# Neural-network predictions (not first-principles results)

formula	space group	method	remark	result
tetragonal barium plutonium niobium oxide Ba$_{2}$PuNbO$_{6}$	P4$_{2}$mc	ML-r2SCAN+U+rVV10	without LO-TO splitting	highest Γ-point phonon frequency 752 cm⁻¹
monoclinic ruthenium iridium oxide Ru$_{2}$IrO$_{5}$	C2/m	ML-DFT-r2SCAN	-	estimated bandgap 0.0 eV
(001) orthorhombic AuMg$_{6}$Sn$_{14}$Sr$_{10}$Zn surface	Immm	ML-DFT-r2SCAN	-	work function Φ 2.9 eV
In$_{x}$Ga$_{1-x}$Sb (x = 0.5)–Al$_{x}$Ga$_{1-x}$Sb (x = 0.9375) heterointerface (substrate: InAs(001))	-	ML-HSE06+SOC	this method failed a lab check	CBO (Al$_{0.9375}$Ga$_{0.0625}$Sb relative to In$_{0.5}$Ga$_{0.5}$Sb) 0.5 eV
orthorhombic Li$_{8}$Ni$_{21}$Pd$_{3}$Sb$_{24}$	Cmc2$_{1}$	ML-r2SCAN+rVV10	-	estimated bandgap 0.0 eV
Sm2Cr2C3	C2/m	ML-r2SCAN, quasi-harmonic to first order	-	α$_{V}$/3 at 300 K (r2SCAN) 7 10⁻⁶/K
a-Ti$_{0.8}$La$_{0.2}$O$_{1.63}$N$_{0.18}$ gate dielectric on GaN	-	ML-r2SCAN with hybrid band edges	a learned potential made the glass; this method failed a lab check	electron injection barrier 0.6 eV
(10$\bar{1}$4) rhombohedral calcium cobalt boride Ca$_{3}$Co$_{7}$B$_{2}$ surface	R$\bar{3}$m	ML-DFT-r2SCAN	-	work function Φ 3.1 eV
monoclinic Ag$_{2}$Al$_{2}$SSe$_{3}$	C2	ML-r2SCAN+rVV10	without LO-TO splitting	highest Γ-point phonon frequency 422 cm⁻¹
LaScO3/Ca0.5Pb0.5Hf0.75Ti0.25O3 on PbZr0.5Hf0.5O3(001)	-	an ML model of a dielectric-dependent hybrid+SOC	this method failed a lab check	VBO (LaScO$_{3}$ relative to Ca$_{0.5}$Pb$_{0.5}$Hf$_{0.75}$Ti$_{0.25}$O$_{3}$) -1.0 eV
α-Ga$_{2}$O$_{3}$(0001) contacted by Rh$_{2}$P	-	ML-r2SCAN with HSE06 band edges	this method failed a lab check	n-type Schottky barrier 1.7 eV
orthorhombic NaZnPO$_{4}$ (sodium zinc orthophosphate)	Pna2$_{1}$	ML-DFT-r2SCAN	-	ε$_{∞}$ 2.4
cubic lead hafnium titanium oxide Pb$_{16}$HfTi$_{15}$O$_{48}$	Fm$\bar{3}$m	ML-HSE06 with spin-orbit coupling where it matters, over all directions	-	m$_{e}$* 1.1 m₀
orthorhombic strontium tin telluride SrSnTe$_{3}$	Pnma	ML-r2SCAN+rVV10	-	formation energy -0.9 eV per atom
Fm-3m SrCl2(110) on I-42m Cu2ZnGeSe4(101), fit 3	-	ML-r2SCAN+rVV10 with HSE06 band edges	-	VBO (SrCl$_{2}$ relative to Cu$_{2}$ZnGeSe$_{4}$) -2.9 eV
(21$\bar{3}$4) rhombohedral lanthanum scandium oxide La$_{3}$ScO$_{6}$ surface	R$\bar{3}$	ML-DFT-r2SCAN	-	VBM depth below vacuum 4.2 eV
a-Si-Sc-Ta-O-N (cation ratio Si:Sc:Ta = 73:23:4, N/(N+O) = 0.4)	-	ML-DFT-r2SCAN	a learned potential made the glass	ΔE$_{f}$ -2.3 eV per atom
tetragonal intermetallic CoAu$_{5}$Ir$_{4}$	P4/mmm	ML-DFT-r2SCAN	-	plasma energy ħω_p 5.5 eV
In$_{0.1875}$Al$_{0.125}$Ga$_{0.6875}$P–Al$_{0.625}$Ga$_{0.375}$As$_{0.5625}$Sb$_{0.4375}$ heterointerface (substrate: InP(001))	-	ML-HSE06+SOC	this method failed a lab check	CBO (Al$_{0.625}$Ga$_{0.375}$As$_{0.5625}$Sb$_{0.4375}$ relative to In$_{0.1875}$Al$_{0.125}$Ga$_{0.6875}$P) 0.5 eV
spinel MnSc$_{2}$Se$_{4}$	-	ML-DFT-r2SCAN	-	effective mass of holes 0.8 m₀
monoclinic potassium lutetium tungsten oxide K$_{3}$LuW$_{2}$O$_{7}$	Pc	ML-DFT-HSE06	-	ε$_{∞}$ 4.9
Li3CrF6	Pna21	ML-r2SCAN+U and HSE06	-	ε$_{∞}$ 2.1
(001) monoclinic Al$_{6}$As$_{3}$PSb$_{2}$ surface	P2$_{1}$	ML-DFT-r2SCAN	-	VBM depth below vacuum 5.5 eV
tetragonal AlZn$_2$KO$_4$	I$\bar{4}$2m	ML-DFT-r2SCAN	without LO-TO splitting	highest Γ-point phonon frequency 745 cm⁻¹